Predictions of a model fitted to DFT for real and hypothetical materials (not calculations)

Ca₂Mg₂As₃ (C2/m, #12) by ML-hybrid DFT (HSE06) => electronic permittivity 8
yttrium antimonide (F4̄3m, #216) by ML-HSE06, on the structure from r²SCAN+rVV10 => electronic permittivity in HSE06 7.1
SrOsO₄ (I4₁/amd, #141) by ML-hybrid DFT (HSE06) => electronic permittivity 3.2
ordered Ba₀.₂₅Sr₀.₃₇₅Ca₀.₃₇₅MnO₃ (P1̄, #2) by ML-hybrid DFT (HSE06) => electronic permittivity 6.2
AgInHfS4 (Imma) by ML-hybrid DFT (HSE06) => electronic permittivity 6.9
NaCuPaS3 (Cmcm) by ML-r²SCAN and r²SCAN+rVV10 => electronic permittivity 6.2
LiSr₂US₅ (Cmc2₁, #36) by ML-r²SCAN and r²SCAN+rVV10 => electronic permittivity 5.7
BaCaTiO₄ (P2₁/m, #11) by ML-DFT (r2SCAN) => electronic permittivity 3.3
Pb₂As₃O₆Cl (Pnma, #62) by ML-r²SCANh => electronic permittivity 4.0
ordered CdTe₀.₈S₀.₂ (Pm, #6) by ML-hybrid DFT (HSE06) => electronic permittivity 6.7
olivine LiInGeO₄ by ML-DFT (r2SCAN) => electronic permittivity by r2SCAN 3.4
Ba2Ga(OH)7 (P4mm) by ML-DFT (r2SCAN) => electronic permittivity 2.8
Mn2CrSbO6 (R3) by ML-hybrid DFT (HSE06) => electronic permittivity 4.5
Sr2NbO(TaO4)2F (P21) by ML-DFT (r2SCAN) => electronic permittivity 4.3
BaCa2Ge3O9 (P-1) by ML-r²SCANh => electronic permittivity 3.0
gold cyanide (P6mm, #183) by ML-r²SCAN and r²SCAN+rVV10 => electronic permittivity 6.2
Mg3Al3B4Te12S (P-1) by ML-DFT (r2SCAN) => electronic permittivity by r2SCAN 6.8
AgCoO2 (Pna21) by ML-DFT (r2SCAN) => electronic permittivity by r2SCAN 8
Ba₃CuPtO₆ (C2/c, #15) by ML-DFT (r2SCAN) => electronic permittivity 4.9
ordered In₀.₅Ga₀.₅AgTeSe₀.₇₅S₀.₂₅ (P1̄, #2) by ML-hybrid DFT (HSE06) => electronic permittivity 7.7
Li₃SbO₃ (I4̄3m, #217) by ML-hybrid DFT (HSE06) => electronic permittivity 3.4
Fe₂BaS₃ (Pm, #6) by ML-DFT (r2SCAN) => electronic permittivity 8
zinc orthotellurate (Pna2₁, #33) by ML-hybrid DFT (HSE06) => electronic permittivity 3.8
RuSi₃₁ (P4₃32, #212) by ML-hybrid DFT (HSE06) => electronic permittivity 13